Estimates, from a fitted model

Columns: ML-estimated Debye temperature [K]; ML-estimated total thermal conductivity [W/(m K)]; ML-estimated average atomic volume [Å³]; ML-estimated T_m [kelvins]
yttrium platinum arsenide YPt$_{4}$As$_{2}$ = 211 5.8 17.2 1489
zirconium copper phosphide Zr$_{3}$Cu$_{4}$P$_{3}$ = 397 10.5 14.9 1767
calcium zinc platinum oxide Ca$_{3}$ZnPtO$_{6}$ = 438 1.80 12.2 1877
aluminum tantalum niobium oxide AlTa$_{0.6}$Nb$_{0.4}$O$_{4}$ = 582 2.31 11.3 1983
rubidium calcium oxide Rb$_{3}$Ca$_{5}$O$_{4}$ = 212 28.8 30 1202
YZrTiNbV = 231 11.9 21 1465
Zr0.5Ti2.5 = 347 16.6 18.5 1696
LaCaS3 = 297 1.53 25 1618
TmInCo$_{2}$ intermetallic = 286 14.3 17.0 1503
Cu$_{2}$Pt intermetallic = 317 169 12.9 1437
Ta$_{13}$Sr intermetallic = 244 18.2 19.2 2681
iridium oxide Ir$_{4}$O$_{7}$ = 419 82 10.8 1839
Mo$_{1.75}$P$_{3.25}$Si$_{3}$ = 631 18.2 15.0 1842
tantalum iridium silicide TaIr$_{2}$Si$_{2}$ = 265 16.3 14.5 2083
Hf$_{2}$ZrNiIr$_{2}$Sn$_{3}$ = 270 5.8 18.7 1879
DyIn0.95Co2Au0.05 = 276 11.1 17.6 1469
ZrAs$_{0.78}$Si$_{0.8}$Se$_{0.39}$ = 413 13.3 18.5 1882
Ti3CrC2 = 654 16.6 11.9 2295
LaCa$_{2}$AgSn$_{2}$ intermetallic = 238 1.04 29 1482
Sr$_{2}$CuTe$_{0.25}$W$_{0.75}$O$_{6}$ = 373 2.29 12.4 1885
SmMnSi3 = 430 7.9 16.5 1529
sodium iridium oxide Na$_{3}$IrO$_{4}$ = 363 3.66 11.8 1113
Ca$_{2}$Cr$_{3}$(PO)$_{2}$ = 415 3.78 14.2 1762
TiPd2Si = 261 8.4 14.4 1756
Co$_{1.25}$Ge$_{0.8}$Pb$_{0.2}$ = 353 8.7 13.6 1221
strontium calcium antimonide SrCa$_{2}$Sb$_{2}$ = 223 2.97 35 1612
AgHg2InS4 = 170 0.82 25 1129
MgVSbRu = 291 4.72 16.5 1499
iron antimonide FeSb = 315 5.6 17.7 1295
Li$_{2}$SrPt intermetallic = 206 45.8 21 1066
Cr$_{6}$BSe$_{8}$ = 233 1.61 18.9 1311
MgNiSb = 349 59 18.5 1370